Values estimated by a neural network for real and hypothetical materials (not simulated directly)

Calculations on a Sr(111)/Pb-terminated PbTiO3(100) stack with ML-r2SCAN+rVV10 (remark: this method failed a lab check) yield a work of separation (WoS) of 1.08 J m-2.
Calculations on NaCoGe2O6 in Cm with ML-r2SCAN and HSE06 yield an electronic dielectric constant of 3.51.
With ML-r2SCAN, we obtain for a neutral vacant oxygen site in KBa7In4Ir4O24 in P-43m (O-rich) a formation energy E_f of 1.98 eV.
Calculations on the junction between Ba0.5Pb0.5HfO3 and SrZr0.5Ge0.5O3, pseudomorphic on BaSn0.25Ge0.75O3(001) with an ML model of a dielectric-dependent hybrid + SOC (remark: this method failed a lab check) yield a valence band offset of the first layer with respect to the second layer of 0.87 eV.
With ML-r2SCAN+rVV10, we obtain for LaScSe3 in Pm a shear modulus of 34.2 GPa.
With ML-r2SCAN, we obtain for Ru2SiTi3 in P4/mmm a shear modulus of 95 GPa.
With ML-r2SCAN+rVV10, we obtain for glassy Bi18Ge82 (at.%) (remark: a learned potential made the glass) a ΔEf of 0.21 eV/atom.
With an ML model of an optimally tuned hybrid with spin-orbit coupling, we obtain for Cu2HgSiTe2Se2 in Fmm2 an estimated energy gap of 0.71 eV.
With ML-r2SCAN+rVV10 with HSE06 band edges, we obtain for tetragonal PbTiO3(100) deposited on cubic InSb(110) a valence band offset of the film with respect to the substrate of -1.94 eV.
Calculations on glassy S60Se30Ga10 with ML-r2SCAN (remark: a learned potential made the glass) yield a static dielectric constant of 6.92.
With ML-r2SCAN+rVV10, we obtain for a Ba(110)/V-terminated SrVO3(001) stack (remark: this method failed a lab check) a work of separation (WoS) of 2.52 J m-2.
Calculations on the junction between In0.3125Al0.6875As and GaAs0.125P0.875, pseudomorphic on GaAs(001) with ML-HSE06 + SOC (remark: this method failed a lab check) yield a valence band offset of the first layer with respect to the second layer of 0.00 eV.
Calculations on amorphous SiO2/HfO2 with a mixed-oxide dipole layer (75% W, 25% Na) with ML-r2SCAN (remark: a learned potential made the glass; this method failed a lab check; the HfO2 is largely crystalline) yield a threshold-voltage change (ΔVTH) of -0.670 V.
With ML-HSE06 + SOC, we obtain for the junction between In0.25Al0.0625Ga0.6875As and GaP, pseudomorphic on GaP(001) (remark: this method failed a lab check) a valence band offset of the first layer with respect to the second layer of 0.80 eV.
Calculations on KGaO2 in I-42d with ML-r2SCAN yield an electronic dielectric constant of 2.91.
With ML-r2SCAN+rVV10, we obtain for La2ZnSiGeTe2O6 in P21/c a me* of 0.99 mₑ.
Calculations on Pnma SrV2O6(001) on Pca21 CoAsS(010) with ML-r2SCAN+rVV10 with HSE06 band edges yield a valence band offset of the film with respect to the substrate of -2.36 eV.
With ML-HSE06, we obtain for the (011) surface of RbUTi6S2O19 in Amm2 (from the bulk band edges) an ionization potential of 5.68 eV.
Calculations on BL PdOsSe4 with ML-r2SCAN+rVV10 (remark: this method failed a lab check) yield an interlayer separation energy of 0.480 J m-2.
With ML-r2SCAN, we obtain for AgHgAlTe3 in P-3m1 a bulk modulus B0 of 37.2 GPa.
Calculations on Ca3Mg3PdAu2 in P-62m with ML-r2SCAN yield a shear modulus of 21.3 GPa.
Calculations on ZrRh2Pd20 in Fd-3m with ML-r2SCAN yield a shear modulus of 60 GPa.
With an ML model of the study of a defect (r2SCAN, against HSE06's band edges), we obtain for an interstitial boron atom in PtS in P42/m (remark: further charges may be stable) a ΔHf of the defect at EF = E_VBM + Eg/2 in its most favorable growth limit of 2.18 eV.
With ML-r2SCAN, we obtain for amorphous Si85B10C5 (remark: a learned potential made the glass) a mass density of 3.79 g/cm^3.